{"formula": "BaSn0.25Ti0.75O3/lead hafnate interface, strained to Ba0.5Pb0.5TiO3 (001)", "xc": "an ML model of a dielectric-dependent hybrid+SOC", "remark": "this method failed a lab check", "VBO (BaSn0.25Ti0.75O3 − PbHfO3) [eV]": -0.83}
{"formula": "potassium metaantimonate/yttrium orthoaluminate interface, strained to LaAl0.75Lu0.25O3 (001)", "xc": "an ML model of a dielectric-dependent hybrid+SOC", "remark": "this method failed a lab check", "VBO (KSbO3 − YAlO3) [eV]": -0.28}
{"formula": "lanthanum scandate/Y0.5Bi0.5ScO3 interface, strained to SrHf0.5Sn0.5O3 (001)", "xc": "an ML model of a dielectric-dependent hybrid+SOC", "remark": "this method failed a lab check", "VBO (LaScO3 − Y0.5Bi0.5ScO3) [eV]": -0.81}
{"formula": "β-Al0.25In0.5Ga1.25O3/β-Al1.25In0.25Ga0.5O3 interface, strained to β-Al1.25In0.25Ga0.5O3 (001)", "xc": "an ML model of a dielectric-dependent hybrid+SOC", "remark": "this method failed a lab check", "VBO (β-Al0.25In0.5Ga1.25O3 − β-Al1.25In0.25Ga0.5O3) [eV]": 0.45}
{"formula": "sodium tantalate/lead metastannate interface, strained to K0.5Ag0.5Ta0.75Sb0.25O3 (001)", "xc": "an ML model of a dielectric-dependent hybrid+SOC", "remark": "this method failed a lab check", "VBO (NaTaO3 − PbSnO3) [eV]": -0.64}
{"formula": "La0.5Bi0.5ScO3/potassium tantalate interface, strained to KNbO3 (001)", "xc": "an ML model of a dielectric-dependent hybrid+SOC", "remark": "this method failed a lab check", "VBO (La0.5Bi0.5ScO3 − KTaO3) [eV]": 0.96}
{"formula": "BiAl0.5Sc0.5O3/K0.5Na0.5Ta0.5Nb0.5O3 on SrTiO3(001)", "xc": "an ML model of a dielectric-dependent hybrid+SOC", "remark": "this method failed a lab check", "VBO (BiAl0.5Sc0.5O3 − K0.5Na0.5Ta0.5Nb0.5O3) [eV]": 0.80}
{"formula": "sodium tantalate/BiGaO3 interface, strained to BaSn0.25Ti0.75O3 (001)", "xc": "an ML model of a dielectric-dependent hybrid+SOC", "remark": "this method failed a lab check", "VBO (NaTaO3 − BiGaO3) [eV]": -0.90}
{"formula": "β-AlIn0.25Ga0.75O3/β-Al1.25In0.5Ga0.25O3 interface, strained to β-Al1.5In0.25Ga0.25O3 (001)", "xc": "an ML model of a dielectric-dependent hybrid+SOC", "remark": "this method failed a lab check", "VBO (β-AlIn0.25Ga0.75O3 − β-Al1.25In0.5Ga0.25O3) [eV]": -0.08}
{"formula": "β-Al0.5Ga1.5O3/β-Al0.75In0.25GaO3 interface, strained to β-Al0.75In0.5Ga0.75O3 (−201)", "xc": "an ML model of a dielectric-dependent hybrid+SOC", "remark": "this method failed a lab check", "VBO (β-Al0.5Ga1.5O3 − β-Al0.75In0.25GaO3) [eV]": -0.01}
{"formula": "La0.5Y0.5ScO3/K0.5Na0.5TaO3 interface, strained to LaInO3 (001)", "xc": "an ML model of a dielectric-dependent hybrid+SOC", "remark": "this method failed a lab check", "VBO (La0.5Y0.5ScO3 − K0.5Na0.5TaO3) [eV]": -0.13}
{"formula": "β-Al1.25Ga0.75O3/β-Al0.75Ga1.25O3 interface, strained to β-Al0.5In0.5GaO3 (010)", "xc": "an ML model of a dielectric-dependent hybrid+SOC", "remark": "this method failed a lab check", "VBO (β-Al1.25Ga0.75O3 − β-Al0.75Ga1.25O3) [eV]": -0.10}
{"formula": "LaSc0.75Lu0.25O3/SrHfO3 on LaScO3(001)", "xc": "an ML model of a dielectric-dependent hybrid+SOC", "remark": "this method failed a lab check", "VBO (LaSc0.75Lu0.25O3 − SrHfO3) [eV]": 0.75}
{"formula": "barium zirconate/Ba0.5Pb0.5HfO3 interface, strained to LSAT (001)", "xc": "an ML model of a dielectric-dependent hybrid+SOC", "remark": "this method failed a lab check", "VBO (BaZrO3 − Ba0.5Pb0.5HfO3) [eV]": -0.85}
{"formula": "β-Al0.75Ga1.25O3/β-Al0.5In0.25Ga1.25O3 interface, strained to β-Ga2O3 (−201)", "xc": "an ML model of a dielectric-dependent hybrid+SOC", "remark": "this method failed a lab check", "VBO (β-Al0.75Ga1.25O3 − β-Al0.5In0.25Ga1.25O3) [eV]": -0.26}
{"formula": "potassium niobate/lanthanum indate interface, strained to La0.5Y0.5ScO3 (001)", "xc": "an ML model of a dielectric-dependent hybrid+SOC", "remark": "this method failed a lab check", "VBO (KNbO3 − LaInO3) [eV]": -0.01}